At the ML-r²SCAN level, hexagonal CaHf3 in P63/mmc shows a universal elastic anisotropy (AU) of 0.12.

According to ML-r²SCAN, YMnIrGe2 in I-4m2 has a universal elastic anisotropy (AU) of 0.08.

At the ML-r²SCAN level, tetragonal Y2Zn5Al3 in P-4m2 shows a universal elastic anisotropy (AU) of 0.3.

At the ML-r²SCAN level, triclinic MgNi3P9 in P-1 shows a universal elastic anisotropy (AU) of 0.5.

At the ML-r²SCAN level, orthorhombic Ba3YMgSc2Cd5 in Immm shows a universal elastic anisotropy (AU) of 1.3.

According to ML-r²SCAN, rhombohedral Mn3GaVTe8 in R3m has a universal elastic anisotropy (AU) of 0.5.

At the ML-r²SCAN level, tetragonal BaRhPN in P4/nmm shows a universal elastic anisotropy (AU) of 0.4.

According to ML-r²SCAN, cubic SrTa2 in Fd-3m has a universal elastic anisotropy (AU) of 0.3.

At the ML-r²SCAN level, orthorhombic ordered W0.5Mo0.5Ni in Pmm2 shows a universal elastic anisotropy (AU) of 0.7.

According to ML-r²SCAN, SrMg5 in P6/mmm has a universal elastic anisotropy (AU) of 0.15.

At the ML-r²SCAN level, monoclinic Zn2Cd3SnGeTe2Se5 in Cc shows a universal elastic anisotropy (AU) of 0.8.

According to ML-r²SCAN, orthorhombic ZrTa7Mn8Mo12 in Pmmn has a universal elastic anisotropy (AU) of 0.24.

According to ML-r²SCAN, orthorhombic Nb3InC in Cmcm has a universal elastic anisotropy (AU) of 1.0.

At the ML-r2SCAN+U level, V7PW2O24 in C2/c shows a universal elastic anisotropy (AU) of 0.6.

According to ML-r2SCAN+rVV10, triclinic Ni3(CTi3)2 in P-1 has a universal elastic anisotropy (AU) of 0.7.

According to ML-r²SCAN, cubic Ga2Ge2PdPtRh2 in Fm-3m has a universal elastic anisotropy (AU) of 8.